monoclinic As$_{2}$Se$_{3}$ (010)/orthorhombic PdS$_{2}$ (001) junction | ML-r2SCAN+rVV10 (remark: this method failed a lab check) | work of separation: 0.33 J/m²
P6/mmm YSi2(11-20) on Pnma P2O5(100) | ML-r2SCAN+rVV10 (remark: this method failed a lab check) | work of separation: 0.25 J/m²
F-43m GaAs(110) on I-42d CuBSe2(110) | ML-r2SCAN+rVV10 (remark: this method failed a lab check) | work of separation: 0.80 J/m²
Pm-3m TmMg(111) on Cmc21 Bi2GeO5(100) | ML-r2SCAN+rVV10 (remark: this method failed a lab check) | work of separation: 4.60 J/m²
I-42d CuGaS2(110) on Pm-3m BaSnO3(100) | ML-r2SCAN+rVV10 (remark: this method failed a lab check) | work of separation: 1.02 J/m²
wurtzite-stannite Cu$_{2}$HgSiS$_{4}$ (010)/vacancy-ordered double perovskite Cs$_{2}$ZrCl$_{6}$ (110) junction, coincidence cell 2 | ML-r2SCAN+rVV10 (remark: this method failed a lab check) | work of separation: 0.22 J/m²
C49 ZrSi$_{2}$ (001)/rhombohedral RbHoSe$_{2}$ (0001) junction | ML-r2SCAN+rVV10 (remark: this method failed a lab check) | work of separation: 0.34 J/m²
CsCl-type YAg (111)/orthorhombic ZrTe$_{5}$ (010) junction | ML-r2SCAN+rVV10 (remark: this method failed a lab check) | work of separation: 2.24 J/m²
oP$_{10}$-CrB$_{4}$ (100)/orthorhombic HfSi$_{2}$ (001) junction, coincidence cell 4 | ML-r2SCAN+rVV10 (remark: this method failed a lab check) | work of separation: 4.07 J/m²
α-Al (100)/rhombohedral ZnTiO$_{3}$ (0001) junction, coincidence cell 2 | ML-r2SCAN+rVV10 (remark: this method failed a lab check) | work of separation: 1.13 J/m²
Fm-3m Al(100) on P6322 CaTa4O11(10-12) | ML-r2SCAN+rVV10 (remark: this method failed a lab check) | work of separation: 1.14 J/m²
P4/nmm PbClF(001) on P-3m1 SnS2(0001) | ML-r2SCAN+rVV10 (remark: this method failed a lab check) | work of separation: 0.22 J/m²
cubic Pd$_{13}$Te$_{3}$ (100)/hexagonal Ti$_{2}$AlC (0001) junction | ML-r2SCAN+rVV10 (remark: this method failed a lab check) | work of separation: 4.77 J/m²
Im-3m Cs(110) on Pm-3m ScPt3(100) | ML-r2SCAN+rVV10 (remark: this method failed a lab check) | work of separation: 1.44 J/m²
monoclinic SrBiO$_{3}$ (011)/hexagonal MoTe$_{2}$ (0001) junction | ML-r2SCAN+rVV10 (remark: this method failed a lab check) | work of separation: 0.31 J/m²
hexagonal Hf$_{2}$S (0001)/SiO$_{2}$ (101) (P4$_{1}$2$_{1}$2) junction, coincidence cell 2 | ML-r2SCAN+rVV10 (remark: this method failed a lab check) | work of separation: 3.34 J/m²
P42/nmc ZrO2(001) on P42/nmc Zn3P2(001) | ML-r2SCAN+rVV10 (remark: this method failed a lab check) | work of separation: 0.66 J/m²
P63/mmc MoTe2(0001) on Pnma MgB4(001) | ML-r2SCAN+rVV10 (remark: this method failed a lab check) | work of separation: 0.67 J/m²
P21/m Bi2In4S9(101) on C2/m CuAl(10-1), fit 2 | ML-r2SCAN+rVV10 (remark: this method failed a lab check) | work of separation: 1.26 J/m²
cubic VFeSb (110)/orthorhombic InGaN$_{2}$ (110) [wurtzite (10-10)] junction | ML-r2SCAN+rVV10 (remark: this method failed a lab check) | work of separation: 2.44 J/m²
rhombohedral MgB$_{9}$N (0001)/tetragonal CuGaS$_{2}$ (103) junction, coincidence cell 2 | ML-r2SCAN+rVV10 (remark: this method failed a lab check) | work of separation: 1.88 J/m²
Fm-3m NaCl(110) on Pnma La2TiO5(001), fit 2 | ML-r2SCAN+rVV10 (remark: this method failed a lab check) | work of separation: 0.95 J/m²
P4/nmm BiOI(001) on P63/mmc MoS2(0001) | ML-r2SCAN+rVV10 (remark: this method failed a lab check) | work of separation: 0.26 J/m²
Co2Si-type Ni$_{2}$Ge (001)/cubic TmAu (110) junction, coincidence cell 2 | ML-r2SCAN+rVV10 (remark: this method failed a lab check) | work of separation: 3.21 J/m²
cubic PbTe (100)/tetragonal YSi$_{2}$ (103) junction | ML-r2SCAN+rVV10 (remark: this method failed a lab check) | work of separation: 0.66 J/m²
orthorhombic BaSiN$_{2}$ (010)/antifluorite Be$_{2}$C (111) junction | ML-r2SCAN+rVV10 (remark: this method failed a lab check) | work of separation: 0.44 J/m²
Ibam SiS2(010) on R-3c PrAlO3(10-14) | ML-r2SCAN+rVV10 (remark: this method failed a lab check) | work of separation: 0.32 J/m²
P-3m1 Tm2O2S(0001) on Pm-3m BaSnO3(100) | ML-r2SCAN+rVV10 (remark: this method failed a lab check) | work of separation: 1.45 J/m²
monoclinic NbSe$_{3}$ (001)/hexagonal NbAu$_{2}$ (10$\bar{1}$0) junction | ML-r2SCAN+rVV10 (remark: this method failed a lab check) | work of separation: 2.55 J/m²
β-ZrMo$_{2}$O$_{8}$ (001)/rhombohedral BaGeF$_{6}$ (10$\bar{1}$0) junction | ML-r2SCAN+rVV10 (remark: this method failed a lab check) | work of separation: 0.58 J/m²
monoclinic As$_{2}$Se$_{3}$ (010)/rhombohedral SrZrN$_{2}$ (10$\bar{1}$4) junction | ML-r2SCAN+rVV10 (remark: this method failed a lab check) | work of separation: 0.61 J/m²
cubic ZnS (110)/orthorhombic inverse perovskite Sr$_{3}$SiO (010) junction | ML-r2SCAN+rVV10 (remark: this method failed a lab check) | work of separation: 1.28 J/m²